Machine-learning estimates, not calculations

cubic ScPt3(110) covered by tetragonal PdHg(101)
functional: surrogate r²SCAN+rVV10
work of separation: 2.81 J/m²